Estimated by a model fitted to DFT

orthorhombic BiVO4(010)/rhombohedral Ga2O3(01-12) by estimated r2SCAN+rVV10 → interface separation energy 1.74 J m-2
P6/mmm NbAu2(10-10) on P42/mnm TiO2(110) by estimated r2SCAN+rVV10 (remark: this method failed a lab check: work of separation) → interface separation energy 2.48 J m-2
tetragonal Y2BiO2(101)/rhombohedral RbYS2(0001) by estimated r2SCAN+rVV10 (remark: this method failed a lab check: work of separation) → interface separation energy 0.7 J m-2
P4/mmm Sr2Nb5O9(001) on R-3m Ba2PCl(10-14) by estimated r2SCAN+rVV10 (remark: this method failed a lab check: work of separation) → interface separation energy 0.91 J m-2
tetragonal BaNb4O6(100)/cubic VFeSb(100) by estimated r2SCAN+rVV10 (remark: this method failed a lab check: work of separation) → interface separation energy 2.76 J m-2
tetragonal CuInSe2(110)/tetragonal Sr3Ti2O7(001) by estimated r2SCAN+rVV10 → interface separation energy 0.62 J m-2
Ce(001) on B-ended ScB2(11−21) (aluminium diboride structure) by estimated r2SCAN+rVV10 (remark: this method has passed no lab check, and failed one on pairs that react) → work of interfacial separation per unit area 3.69 J m-2
cubic ZnCr2O4(110)/tetragonal AlGaAs2(112) [zincblende (110)] by estimated r2SCAN+rVV10 → interface separation energy 1.62 J m-2
orthorhombic Ag3AsS4(010)/rhombohedral Bi2Te2Se(0001) by estimated r2SCAN+rVV10 → interface separation energy 0.29 J m-2
orthorhombic CaSnO3(001)/trigonal Ho2O2Se(01-11) by estimated r2SCAN+rVV10 → interface separation energy 1.13 J m-2
I4/mmm Na2HgO2(001) on Pbam Ca2SnO4(101) by estimated r2SCAN+rVV10 → interface separation energy 0.69 J m-2
cubic TiIr3(100)/hexagonal Nb3Te4(10-10) by estimated r2SCAN+rVV10 → interface separation energy 2.55 J m-2
tetragonal NbP(001)/cubic NiO(100) by estimated r2SCAN+rVV10 (remark: this method failed a lab check: work of separation) → interface separation energy 1.6 J m-2
P42/mnm SnO2(100) on R-3m CaCN2(11-20) by estimated r2SCAN+rVV10 → interface separation energy 0.84 J m-2
Ir(001) on B-ended AlB2(0001) (aluminium diboride structure) by estimated r2SCAN+rVV10 (remark: this method has passed no lab check, and failed one on pairs that react) → work of interfacial separation per unit area 4.55 J m-2
Mo(110)–LaGaO3(010) interface by estimated r2SCAN+rVV10 (remark: this method failed a lab check: a work of adhesion's change between two substrates) → work of interfacial separation per unit area 2.88 J m-2
orthorhombic ZrSi(001)/rhombohedral NaErS2(0001) by estimated r2SCAN+rVV10 (remark: this method failed a lab check: work of separation) → interface separation energy 0.71 J m-2
P61 In2Se3(10-10) on I-42d AgInS2(110) by estimated r2SCAN+rVV10 → interface separation energy 0.45 J m-2
orthorhombic ZrPtGe(001)/hexagonal NiSb(0001) by estimated r2SCAN+rVV10 → interface separation energy 4.08 J m-2
cubic NbRh3(111)/cubic YRh2(111) by estimated r2SCAN+rVV10 → interface separation energy 4.04 J m-2
tetragonal SrGa4(103)/tetragonal RbN3(112) by estimated r2SCAN+rVV10 (remark: this method failed a lab check: work of separation) → interface separation energy 0.44 J m-2
cubic MgPd(111)/cubic ScAl3(111) by estimated r2SCAN+rVV10 → interface separation energy 2.88 J m-2
P213 RhSi(100) on P63/mmc MoSe2(0001) by estimated r2SCAN+rVV10 (remark: this method failed a lab check: work of separation) → interface separation energy 0.61 J m-2
hexagonal Tm(10-10)/hexagonal Sr(0001) by estimated r2SCAN+rVV10 → interface separation energy 1.39 J m-2
Sb(0001)–Bi2O3(010) interface by estimated r2SCAN+rVV10 (remark: this method failed a lab check: a work of adhesion's change between two substrates) → work of interfacial separation per unit area 0.27 J m-2
I4/mmm SnF4(001) on Fdd2 Sr3As4(110) by estimated r2SCAN+rVV10 → interface separation energy 1.1 J m-2
tetragonal RuO2(100)/rhombohedral LaCuO3(10-14) by estimated r2SCAN+rVV10 → interface separation energy 2.45 J m-2
cubic ScF3(100)/tetragonal ZnIn2Se4(100) by estimated r2SCAN+rVV10 → interface separation energy 0.5 J m-2
cubic LaSe(100)/cubic C(111) by estimated r2SCAN+rVV10 (remark: this method failed a lab check: work of separation) → interface separation energy 3.34 J m-2
Pm-3m LaZn(110) on I4/mmm TaNi2(112) by estimated r2SCAN+rVV10 → interface separation energy 3.36 J m-2
P6/mmm TiB2(10-12) on R-3m Sb(0001) by estimated r2SCAN+rVV10 → interface separation energy 1.86 J m-2
Pm-3m NiAl(111) on I4/mmm Y2BiO2(101) by estimated r2SCAN+rVV10 → interface separation energy 2 J m-2